# Approximate values from a learned model for real and hypothetical materials

Calculations on a magnesium substitutional on aluminum in CdAl4As4Se in #160 with ML-r2SCAN with HSE06 band edges (remark: further charges may be stable) yield a (0/-1) CTL above the VBM of 0.15 eV.
With ML-r2SCAN with HSE06 band edges, we obtain for a carbon substitutional on oxygen in Ag2Zn2O5 in #13 (remark: further charges may be stable) a (0/-1) CTL above the VBM of 1.64 eV.
With ML-DD-RSH-CAM, we obtain for antisite sodium on the strontium sublattice in Ba2Na6SrSnPb2Se12 in #23 (remark: further charges may be stable) a (0/-1) CTL above the VBM of 0.52 eV.
With ML-HSE, we obtain for antisite oxygen on the chlorine sublattice in ScOCl (scandium oxychloride) in #59 (remark: further charges may be stable) a (0/-1) CTL above the VBM of 1.68 eV.
Calculations on a nitrogen substitutional on sulfur in BaAu3GaS4 in #19 with ML-HSE (remark: further charges may be stable) yield a (0/-1) CTL above the VBM of 0.61 eV.
With ML-HSE, we obtain for an aluminum substitutional on titanium in CaTi2O5 in #55 (remark: further charges may be stable) a (0/-1) CTL above the VBM of 0.92 eV.
Calculations on antisite aluminum on the calcium sublattice in Ca4Mn3AlO10 in #6 with ML-r2SCAN with HSE06 band edges (remark: further charges may be stable) yield a (0/-1) CTL above the VBM of 2.43 eV.
With ML-HSE, we obtain for a lithium substitutional on magnesium in BaMgO2 in #63 (remark: further charges may be stable) a (0/-1) CTL above the VBM of 0.70 eV.
Calculations on a selenium vacancy in Be2Cd3Ga2Se3S5 in #2 with ML-HSE (remark: further charges may be stable) yield a (0/-1) CTL above the VBM of 2.54 eV.
Calculations on a nitrogen substitutional on tellurium in SiSeTe in #14 with ML-r2SCAN+rVV10 with HSE06 band edges (remark: further charges may be stable) yield a (0/-1) CTL above the VBM of 0.50 eV.
With ML-r2SCAN with HSE06 band edges, we obtain for antisite gallium on the fluorine sublattice in MnGa7Rh8F48 in #2 (remark: further charges may be stable) a (0/-1) CTL above the VBM of 2.44 eV.
With ML-HSE, we obtain for Li on Ca's site in Sr2CaP2 in Ibam (remark: further charges may be stable) a (0/-1) CTL above the VBM of 0.15 eV.
With ML-r2SCAN with HSE06 band edges, we obtain for a nitrogen substitutional on oxygen in SrO2 (strontium peroxide) in #15 (remark: further charges may be stable) a (0/-1) CTL above the VBM of 3.09 eV.
Calculations on an interstitial hydrogen atom in Rb2Sn2Te3 in #14 with ML-r2SCAN+rVV10 with HSE06 band edges (remark: further charges may be stable) yield a (0/-1) CTL above the VBM of 0.69 eV.
Calculations on interstitial H in Sc6WO12 in R-3 with ML-DD-RSH-CAM (remark: further charges may be stable) yield a (0/-1) CTL above the VBM of 5.08 eV.
With ML-r2SCAN+rVV10 with HSE06 band edges, we obtain for a nitrogen substitutional on oxygen in MgMoTeO6 (magnesium telluromolybdate) in #18 (remark: further charges may be stable) a (0/-1) CTL above the VBM of 1.35 eV.
Calculations on antisite nitrogen on the oxygen sublattice in Sr2AsO3N in #62 with ML-r2SCAN with HSE06 band edges (remark: further charges may be stable) yield a (0/-1) CTL above the VBM of 1.57 eV.
With ML-r2SCAN with HSE06 band edges, we obtain for a native ruthenium interstitial in Ru3Al2Si3 in #2 (remark: further charges may be stable) a (0/-1) CTL above the VBM of 0.17 eV.
Calculations on an aluminum substitutional on silicon in Ag2SiS3 in #9 with ML-HSE (remark: further charges may be stable) yield a (0/-1) CTL above the VBM of 0.18 eV.
Calculations on a carbon substitutional on phosphorus in Ca5VP4 in #166 with ML-HSE (remark: further charges may be stable) yield a (0/-1) CTL above the VBM of 0.60 eV.
Calculations on C on O's site in Y6SeO12 in R-3 with ML-r2SCAN with HSE06 band edges (remark: further charges may be stable) yield a (0/-1) CTL above the VBM of 3.06 eV.
With ML-r2SCAN+rVV10 with HSE06 band edges, we obtain for a native chromium interstitial in Er2CrS4 in #29 (remark: further charges may be stable; 4f levels left out) a (0/-1) CTL above the VBM of 1.31 eV.
Calculations on N on O's site in ZnSb2O4 in P42/mbc with ML-r2SCAN with HSE06 band edges (remark: further charges may be stable) yield a (0/-1) CTL above the VBM of 1.21 eV.
Calculations on a zirconium substitutional on holmium in CsK2Ho(PO4)2 in #164 with ML-r2SCAN with HSE06 band edges (remark: further charges may be stable; 4f levels left out) yield a (0/-1) CTL above the VBM of 6.43 eV.